About these data: all values are estimated by a machine-learned model of the named method and are neither calculated nor measured. Some random noise has been added.

Going by ML-r2SCAN, the segregation energy (energy change on moving the dopant from inside the semiconductor to its most stable interface site) for an interface between Nb (bcc) and Si(001) containing a single F interstitial (remark: an idealized interface) should be -2.00 eV.
For an extra vanadium atom between lattice sites at the boundary between Si(110) and a film of Sr (remark: an idealized interface), the interfacial segregation energy (energy at the preferred interface site, taking the semiconductor interior as zero) expected from ML-r2SCAN is -2.11 eV.
For C at a site normally held by Si placed at the Os-on-Si(111) interface (remark: an idealized interface), the segregation energy (dopant energy at the best interface site minus that inside the semiconductor) at the ML-r2SCAN level of theory is -0.44 eV.
In this work, the segregation energy (final minus initial energy as the dopant leaves the semiconductor interior for the best interface site) for the Zr_i defect at the interface of Si(111) with an overlayer of VGe2 (remark: an idealized interface) at the ML-r2SCAN level is -2.68 eV.
The ML-r2SCAN number for the segregation energy (negative when the best interface site is more stable than a site inside the semiconductor) of vanadium at an interstitial site at the boundary between Ge(001) and a film of TiN (remark: an idealized interface) is -3.4 eV.
System: the Au interstitial at the boundary between Si(001) and a film of NbAu2 (remark: an idealized interface); functional: ML-r2SCAN; dopant segregation energy (best interface site relative to the semiconductor interior, negative if the interface is preferred): -1.7 eV.
System: the Zn-on-Si substitution at the buried interface of Cu3Se2-covered Si(110) (remark: an idealized interface); functional: ML-r2SCAN; energy of segregation (dopant at the optimal interface site minus dopant in the semiconductor): -1.5 eV.
According to ML-r2SCAN, the interface segregation energy for substitutional Al at the plane of contact between ErGa2 and SiGe(001) (remark: an idealized interface) equals about -1.4 eV.
With ML-r2SCAN, the interfacial segregation energy for an interface between Nb3Ge and Si(111) containing a single Na interstitial (remark: an idealized interface) is -2.4 eV.
For the Sc interstitial at the interface of NbSi2 on SiGe(001) (remark: an idealized interface), the best-site segregation energy (interface minus semiconductor interior) expected from ML-r2SCAN is -1.9 eV.
For interstitial vanadium at the junction of HfN and Si(110) (remark: an idealized interface), ML-r2SCAN gives the interfacial segregation energy (energy at the preferred interface site, taking the semiconductor interior as zero) as -2.4 eV.
For the interface segregation energy (referenced to the dopant inside the semiconductor, negative if the best interface site attracts it) of interstitial vanadium at an interface site in the Mo/Si(001) stack (remark: an idealized interface), ML-r2SCAN yields -2.47 eV.
Estimated dopant segregation energy (positive if the dopant prefers the semiconductor interior to every interface site) for Se at a site normally held by Si where LaSn3 meets Si(001) (remark: an idealized interface) (ML-r2SCAN): -2.1 eV.
Entry for an extra Sc atom between lattice sites placed at the amorphous La2O3-on-Ge(001) interface (remark: an idealized interface; a learned potential made the glass): ML-r2SCAN energy of segregation (dopant at the optimal interface site minus dopant in the semiconductor) = about -6.0 eV.
